Neural-network predictions for materials that may not exist.

Calculations on the trigonal SiO2 (01-11)/tetragonal SnO (001) interface with ML-r2SCAN+rVV10 yield a shortest interfacial contact distance of 2.20 Å. With ML-r2SCAN+rVV10, we obtain for the cubic ScNiBi (110)/monoclinic ScAl3N4 (010) [wurtzite (11-20)] interface a shortest interfacial contact distance of 1.98 Å. Calculations on the hexagonal Ti (0001)/hexagonal WSe2 (0001) interface with ML-r2SCAN+rVV10 yield a shortest interfacial contact distance of 2.55 Å. Calculations on Fm-3m Co2FeSi(110) on R3m GeTe(11-20), fit 2 with ML-r2SCAN+rVV10 yield a shortest interfacial contact distance of 2.35 Å. Calculations on the trigonal GeO2 (10-10)/body-centered cubic W (110) interface, lattice match 2 with ML-r2SCAN+rVV10 yield a shortest interfacial contact distance of 1.95 Å. With ML-r2SCAN+rVV10, we obtain for the orthorhombic Ag3PSe4 (010)/rhombohedral RbTmO2 (10-14) interface a shortest interfacial contact distance of 2.23 Å. With ML-r2SCAN+rVV10, we obtain for the TiSi2 (001) (Cmcm)/tetragonal Cu2CdSiTe4 (001) interface a shortest interfacial contact distance of 2.33 Å. Calculations on the cubic BeSe (110)/rhombohedral CuInO2 (01-12) interface with ML-r2SCAN+rVV10 yield a shortest interfacial contact distance of 1.55 Å. Calculations on Pm-3m LuMg(111) on Fm-3m BaF2(111) with ML-r2SCAN+rVV10 yield a shortest interfacial contact distance of 2.08 Å. Calculations on the cubic In2O3 (100)/cubic Co2MnSi (110) interface with ML-r2SCAN+rVV10 yield a shortest interfacial contact distance of 1.79 Å. Calculations on the cubic CoAl (111)/trigonal SiO2 (10-10) interface with ML-r2SCAN+rVV10 yield a shortest interfacial contact distance of 1.76 Å. With ML-r2SCAN+rVV10, we obtain for the hexagonal InN (10-10)/tetragonal MgAs4 (100) interface a shortest interfacial contact distance of 1.92 Å. With ML-r2SCAN+rVV10, we obtain for the orthorhombic Nb2C (201)/orthorhombic PbCl2 (100) interface a shortest interfacial contact distance of 2.44 Å. With ML-r2SCAN+rVV10, we obtain for the face-centered cubic Al (111)/half-Heusler HoNiSb (110) interface a shortest interfacial contact distance of 2.41 Å. Calculations on the trigonal Ta2C (01-11)/rhombohedral As (0001) interface with ML-r2SCAN+rVV10 yield a shortest interfacial contact distance of 2.38 Å. Calculations on the cubic HoTe (100)/trigonal MgCl2 (0001) interface with ML-r2SCAN+rVV10 yield a shortest interfacial contact distance of 3.51 Å.